# ML estimates for materials that may not exist

At the ML-r²SCAN level, TiIr3 on AlGaN2(000-1) shows an interface energy of 1.73 J/m².
At the ML-r²SCAN level, IrSn2/Ge (111) shows an interface energy of 0.69 J/m².
At the ML-r²SCAN level, Li/4H-SiC (000-1) shows an interface energy of 1.14 J/m².
According to ML-r²SCAN, ZrNi on CdS(10-10) has an interface energy of -0.79 J/m².
According to ML-r²SCAN, Y3Au2 on InAlP2(110) has an interface energy of -1.19 J/m².
At the ML-r²SCAN level, V5Si3/4H-SiC (0001) shows an interface energy of 2.69 J/m².
At the ML-r²SCAN level, TiB2 on InGaP2(110) shows an interface energy of 1.93 J/m².
According to ML-r²SCAN, TaNi2/Si (110) has an interface energy of 0.04 J/m².
According to ML-r²SCAN, Zr3Cu4Si2 on ZnSe(110) has an interface energy of 0.28 J/m².
At the ML-r²SCAN level, HfC on ZnSe(110) shows an interface energy of 0.41 J/m².
At the ML-r²SCAN level, Cr3Si/c-BN (110) shows an interface energy of 4.29 J/m².
According to ML-r²SCAN, ScIr/AlN (000-1) has an interface energy of 2.16 J/m².